Estimates, from a fitted model

compound | ML-estimated band gap [eV]
LiTbTe2: 1.7
Tm₂Li₂GeSe₆: 2.1
Au₂ZnBr₈: 1.9
BaCdSiSe4: 3.0
LuTaCaSe₂N₂: 1.9
SrTiGe₀.₄Si₀.₆O₅: 3.5
KSr2Nb3O10: 3.4
Zn₀.₁₆Mn₀.₈₄Ga₂Se₄ (space group I-4): 2.6